The numbers that follow are not calculations or measurements: all are machine-learned estimates of what the specified method would give. Some random noise has been added.

Modelling the N-on-Ge substitution at an interface site in the Lu3Si5 (AlB2 type with ordered vacancies)/Ge(111) stack (remark: an idealized interface) with ML-predicted r2SCAN, one finds that the energy of segregation (dopant at the optimal interface site minus dopant in the semiconductor) is -4.0 eV.
The ML-predicted r2SCAN result for the minimum segregation energy (interface minus semiconductor interior, at the most favourable site) of Bi at a site normally held by Si at the Sr (fcc)/Si(110) interface (remark: an idealized interface) is -2.6 eV.
For a system consisting of the B-on-Si substitution at the interface that Si(111) forms with La4Rh3 (relaxed from COD 1541074) (remark: an idealized interface), the ML-predicted r2SCAN bulk-to-interface transfer energy (dopant energy at the best interface site minus that in the semiconductor) is -0.71 eV.
Turning to one Na atom in an interstitial position where RhGe meets Si(001) (remark: an idealized interface), the ML-predicted r2SCAN best-site segregation energy amounts to -2.29 eV.
Within ML-predicted r2SCAN, the bulk-to-interface transfer energy (dopant energy at the best interface site minus that in the semiconductor) for interstitial H at the interface of amorphous Mg0.8Al0.2O1.1 on Si(001) (remark: an idealized interface; a learned potential made the glass) comes to -0.4 eV.
For the Ti interstitial at the interface of amorphous SrO on SiGe(001) (remark: an idealized interface; a learned potential made the glass), we find the ML-predicted r2SCAN segregation energy (final minus initial energy as the dopant leaves the semiconductor interior for the best interface site) to be about -1.5 eV.
What does ML-predicted r2SCAN give for the best-site segregation energy of the Na_i defect located at the Si(111)/Pd boundary (remark: an idealized interface)? -1.8 eV.
The value we adopt for the ML-predicted r2SCAN interface segregation energy (lowest-energy interface site minus semiconductor bulk site) of a substitutional C atom at the interface of CaGe on Si(110) (remark: an idealized interface) is -0.29 eV.
The table lists the ML-predicted r2SCAN segregation energy (dopant energy at the best interface site minus that inside the semiconductor) for an extra F atom between lattice sites at the CuTe/Si(001) interface (remark: an idealized interface) as -0.87 eV.
As for a substitutional As atom at the boundary between Si(001) and a film of Mo3Ga (relaxed from COD 4003990) (remark: an idealized interface), the interface segregation energy with ML-predicted r2SCAN comes out at -0.9 eV.
In the case of an extra Au atom between lattice sites at an interface site in the Zn/Si(110) stack (remark: an idealized interface), the segregation energy (negative when the best interface site is more stable than a site inside the semiconductor) from ML-predicted r2SCAN is -2.4 eV.
Method: ML-predicted r2SCAN; property: segregation energy (negative when the best interface site is more stable than a site inside the semiconductor); structure: the C_i defect at the interface of Si(111) with an overlayer of ScRu (relaxed from COD 1523180) (remark: an idealized interface); value: -2.83 eV.
ML-predicted r2SCAN predicts the segregation energy (negative when the best interface site is more stable than a site inside the semiconductor) for interstitial C at the interface of AuSn on Si(001) (remark: an idealized interface) to be about -1.3 eV.
[ML-predicted r2SCAN] The solute segregation energy (energy with the dopant at its preferred interface site less that with it in the semiconductor) for Cu at an interstitial site at the boundary between Si(001) and a film of Os (remark: an idealized interface) is -2.1 eV.
Next is a single Be atom replacing Ge located at the Ge(111)/Nb boundary (remark: an idealized interface), where ML-predicted r2SCAN puts the segregation energy (negative when the best interface site is more stable than a site inside the semiconductor) at -0.6 eV.
Here the interfacial dopant segregation energy for the amorphous Y0.8Al0.2O1.5/Si(001) heterointerface hosting an interstitial Cr atom (remark: an idealized interface; a learned potential made the glass) is given by ML-predicted r2SCAN as about 0.34 eV.
Our ML-predicted r2SCAN estimate of the segregation energy (final minus initial energy as the dopant leaves the semiconductor interior for the best interface site) for a single Zr interstitial placed at the NbSi2-on-SiGe(001) interface (remark: an idealized interface) is about -2.4 eV.
Within ML-predicted r2SCAN, the segregation energy (minimum dopant energy over interface sites minus its energy within the semiconductor) for Pd at an interstitial site at the interface that Si(001) forms with amorphous Al2Hf2O7 (remark: an idealized interface; a learned potential made the glass) comes to about 0.0 eV.
